These calculated values have been blurred a little, so none is exact.

The value we adopt for the approximate hybrid DFT (HSE06) pair binding energy for neutral pair from neutral constituents (positive means attraction) of a niobium–vacancy defect pair (Nb_Ti–V_O) in rutile titanium(IV) oxide (P4_2/mnm) (remark: sensitive to the host's soft mode) is -0.51 eV.
In the approximate hybrid DFT (HSE06) description of a carbon–selenium defect pair (C_P–Se_P) in cubic indium monophosphide (F-43m), the pair binding energy for neutral pair from neutral constituents (positive means attraction) is about 1.29 eV.
The approximate hybrid DFT (HSE06) prediction for the pair binding energy for neutral pair from neutral constituents (positive means attraction) of a silicon–vacancy defect pair (Si_Ge–V_Ge) in hexagonal germanium(IV) oxide (remark: Si_Ge–v_Ge(0) has rearranged away from the named sites; the host may rearrange around Si_Ge–v_Ge(0); Si_Ge–v_Ge can rearrange into a lower defect; v_Ge can rearrange into a lower defect) is about 0.6 eV.
With exchange and correlation described by approximate hybrid DFT (HSE06), the pair binding energy for neutral pair from neutral constituents (positive means attraction) for an yttrium–yttrium defect pair (Y_La–Y_La) in A-lanthanum sesquioxide is -0.17 eV.
